Surrogate-model predictions

## LaSF(001) covered by Ag(100)
ML-estimated r2SCAN+rVV10 results
remark: this method failed a lab check: work of separation
W_sep: 0.91 J m⁻²

## Cmcm MgTi2O5(001) on Pm-3m CsBr(110)
ML-estimated r2SCAN+rVV10 results
W_sep: 0.4 J m⁻²

## SnS₂(0001) covered by t-ZrO₂(101)
ML-estimated r2SCAN+rVV10 results
W_sep: 0.47 J m⁻²

## SiGe(110) covered by LaCd(110)
ML-estimated r2SCAN+rVV10 results
remark: this method failed a lab check: work of separation
W_sep: 2.47 J m⁻²

## SrNbO₃(010) covered by Na(110)
ML-estimated r2SCAN+rVV10 results
W_sep: 0.6 J m⁻²

## Dy(10-10) covered by RuAl(111)
ML-estimated r2SCAN+rVV10 results
W_sep: 4.13 J m⁻²

## AcH₂(111) covered by ZrSi₂(010)
ML-estimated r2SCAN+rVV10 results
W_sep: 2.05 J m⁻²

## P-6m2 WC(10-10) on Pm-3m YPd3(100)
ML-estimated r2SCAN+rVV10 results
W_sep: 4 J m⁻²

## LaPb₃(100) covered by PrPt₂(100)
ML-estimated r2SCAN+rVV10 results
W_sep: 2.16 J m⁻²

## SrCl₂(110) covered by TaAs₂(20-1)
ML-estimated r2SCAN+rVV10 results
remark: this method failed a lab check: work of separation
W_sep: 0.46 J m⁻²

## P-3m1 BaMg2P2(0001) on F-43m AlP(111)A
ML-estimated r2SCAN+rVV10 results
W_sep: 1.33 J m⁻²

## MgF₂(110) covered by CuInSe₂(101)
ML-estimated r2SCAN+rVV10 results
W_sep: 0.53 J m⁻²